Learned estimates of DFT results for possibly hypothetical materials.

Crystal & Functional & Remark & Work of separation (WoS) [J/m^2] \\
\hline
CuAu (101) in contact with YVO$_4$ (110) & ML-r²SCAN+rVV10 & this method failed a lab check & 0.6 \\
Ag (001) in contact with CoSi$_2$ (110) & ML-r²SCAN+rVV10 & this method failed a lab check & 2.3 \\
Pb (111) in contact with HfSiO$_4$ (101) & ML-r²SCAN+rVV10 & this method failed a lab check & 0.7 \\
Ba (110) in contact with S-terminated Ti$_2$SC (0001) & ML-r²SCAN+rVV10 & this method failed a lab check & 2.1 \\
Li(110) on Ti-ended Ti2SnC(0001) (211 MAX structure) & ML-r²SCAN+rVV10 & this method failed a lab check & 2.2 \\
Ni(111) on Zr-ended CaZrO3(010) (orthorhombic perovskite structure) & ML-r²SCAN+rVV10 & this method failed a lab check & 1.6 \\
Cu$_3$Au (111) in contact with Ti-terminated Ti$_3$AlC$_2$ (0001) & ML-r²SCAN+rVV10 & this method failed a lab check & 4.1 \\
Ga (010) in contact with MoO$_2$ (010) & ML-r²SCAN+rVV10 & this method failed a lab check & 1.2 \\
Bi (0001) in contact with Sr-terminated SrZrO$_3$ (101) & ML-r²SCAN+rVV10 & this method failed a lab check & 0.4 \\
Pt$_3$Sn (111) in contact with OsB$_2$ (210) & ML-r²SCAN+rVV10 & this method failed a lab check & 3.1 \\
Ir (111) in contact with Si-terminated RuSi (111) & ML-r²SCAN+rVV10 & this method failed a lab check & 3.9 \\
Pb (001) in contact with WO$_3$ (010) & ML-r²SCAN+rVV10 & this method failed a lab check & 0.5 \\
Cr(110) on RuB2(210) (ruthenium diboride structure) & ML-r²SCAN+rVV10 & this method failed a lab check & 4.2 \\
TiAl (101) in contact with Ta$_2$O$_5$ (110) & ML-r²SCAN+rVV10 & this method failed a lab check & 1.7 \\
Cu (111) in contact with Pd-terminated PdCoO$_2$ (0001) & ML-r²SCAN+rVV10 & this method failed a lab check & 4.1 \\
Cu(111) on CuAlO2(01−12) (delafossite structure) & ML-r²SCAN+rVV10 & this method failed a lab check & 1.2 \\
Bi (0001) in contact with CuAlO$_2$ (01$\bar{1}$2) & ML-r²SCAN+rVV10 & this method failed a lab check & 0.5 \\
Co (0001) in contact with Ti-terminated CaTiO$_3$ (010) & ML-r²SCAN+rVV10 & this method failed a lab check & 1.5 \\
Co (0001) in contact with Hf-terminated SrHfO$_3$ (010) & ML-r²SCAN+rVV10 & this method failed a lab check & 1.5 \\
Pb(111) on MoN-ended MoN(11−20) (δ-MoN structure) & ML-r²SCAN+rVV10 & this method failed a lab check & 1.7 \\
K (110) in contact with SnO$_2$ (100) & ML-r²SCAN+rVV10 & this method failed a lab check & 1.3 \\
CuZn(110) on TiSi-ended Ti5Si3(10−11) (Mn5Si3 structure) & ML-r²SCAN+rVV10 & this method failed a lab check & 3.0 \\
CoAl (110) in contact with corundum-structured Ga$_2$O$_3$ (11$\bar{2}$0) & ML-r²SCAN+rVV10 & this method failed a lab check & 2.0 \\
Mo (110) in contact with LaInO$_3$ (010) & ML-r²SCAN+rVV10 & this method failed a lab check & 3.1 \\
Sb (0001) in contact with Ca-terminated CaZrO$_3$ (010) & ML-r²SCAN+rVV10 & this method failed a lab check & 0.4 \\
TiN (001) in contact with MoO$_2$ (100) & ML-r²SCAN+rVV10 & this method failed a lab check & 1.5 \\
TiN(001) on Co-ended CoSi(111) (FeSi structure) & ML-r²SCAN+rVV10 & this method failed a lab check & 2.2 \\
Mo (110) in contact with Pt$_2$Si (112) & ML-r²SCAN+rVV10 & this method failed a lab check & 4.2 \\
Ru (0001) in contact with YF$_3$ (111) & ML-r²SCAN+rVV10 & this method failed a lab check & 0.8 \\
Mg (0001) in contact with corundum-structured Al$_2$O$_3$ (11$\bar{2}$0) & ML-r²SCAN+rVV10 & this method failed a lab check & 1.0 \\
W (110) in contact with C54-structured TiSi$_2$ (111) & ML-r²SCAN+rVV10 & this method failed a lab check & 4.3 \\
Cd(0001) on ScN(001) (rock salt structure) & ML-r²SCAN+rVV10 & this method failed a lab check & 0.8 \\